Estimated by a model fitted to DFT

ZrO2 in P42/nmc, no. 137, Zr-vacancy-assisted migration of Zr-site Zn, tetragonal, 6- charge state by estimated HSE06 → migration barrier 2.43 eV
SiC in P63mc, no. 186, Si-vacancy-assisted migration of Si-site Bi, 4H, neutral charge state by surrogate r2SCAN → migration barrier 5.09 eV
ZnSe in F-43m, no. 216, Ta diffusing interstitially, zinc-blende, 3+ charge state by estimated r2SCAN → migration barrier 1.34 eV
Ga2O3 in C2/m, no. 12, Ga-vacancy-assisted migration of Ga-site La, β-phase, 3- charge state by ML-predicted r2SCAN → migration barrier 2.45 eV
C in Fd-3m, Si migration by the vacancy mechanism, diamond-cubic, on C's site, paired with a vacancy of C, charge -1 by ML-estimated HSE06 → migration barrier 7.92 eV
GaN in P63mc, no. 186, B diffusing interstitially, wurtzite, 1- charge state by ML-estimated r2SCAN → migration barrier 1.8 eV
Y3Al5O12 in Ia-3d, no. 230, W diffusing interstitially, garnet, 2+ charge state by surrogate HSE06 → migration barrier 1.42 eV
BeO in P63mc, no. 186, Mo diffusing interstitially, wurtzite, 3+ charge state by ML-predicted r2SCAN → migration barrier 2.41 eV
GaP in F-43m, no. 216, Sn diffusing interstitially, zinc-blende, 2+ charge state by ML-r2SCAN → migration barrier 1.35 eV
La2O3 in P-3m1, no. 164, Br diffusing interstitially, hexagonal, 1+ charge state by ML-estimated HSE06 → migration barrier 1.16 eV
Al2O3 in R-3c, no. 167, Cl diffusing interstitially, corundum, 3+ charge state by ML-predicted r2SCAN → migration barrier 2.71 eV
In2O3 in Ia-3, no. 206, Si diffusing interstitially, bixbyite, 2+ charge state by ML-HSE06 → migration barrier 1.58 eV
Si in Fd-3m, no. 227, Cr diffusing interstitially, diamond-cubic, neutral charge state by estimated r2SCAN → migration barrier 1 eV
Si2N2O in Cmc21, no. 36, I diffusing interstitially, orthorhombic, 1+ charge state by ML-estimated HSE06 → migration barrier 0.79 eV
CaF2 in Fm-3m, Si migration by the interstitial mechanism, fluorite-type, charge +4 by surrogate HSE06 → migration barrier 2.82 eV